A fitted model's guesses for materials that may not exist

Calculations on a RuAl (100)/ZrSiSe (001) stack with ML-r2SCAN+rVV10 (remark: this method failed a lab check) yield a work of separation of 2.8 J/m².

With ML-r2SCAN+rVV10, we obtain for an YCuO<sub>2</sub> (11-22)/MgO (100) stack (remark: this method failed a lab check) a work of separation of 1.1 J/m².

Calculations on R-3m Ti5Al2C3(0001) on Pm-3m LaSn3(111) with ML-r2SCAN+rVV10 (remark: this method failed a lab check) yield a work of separation of 3.0 J/m².

With ML-r2SCAN+rVV10, we obtain for P63/mmc Sr(10-11) on P63mc Al4SiC4(10-10) (remark: this method failed a lab check) a work of separation of 1.8 J/m².